Approximate values from a learned model for possibly hypothetical materials (not simulated directly)

At the ML-r2SCAN+rVV10 level, silver scandium sulfide (AgScS2) (Cc) (at 300 K) shows a lattice thermal conductivity in 100 nm grains of 1.01 W/(m K).
At the ML-r2SCAN+rVV10 level, tungsten technetium selenide (WTcSe4) (P-3m1) (at 300 K) shows a lattice thermal conductivity in 100 nm grains of 12.5 W/(m K).
At the ML-DFT-r2SCAN level, potassium europium beryllium fluoride (KEuBeF6) (P21/m) (at 300 K) shows a lattice thermal conductivity in 100 nm grains of 1.02 W/(m K).
According to ML-DFT-r2SCAN, Ca2B6O11 (P-1) (at 300 K) has a lattice thermal conductivity in 100 nm grains of 3.18 W/(m K).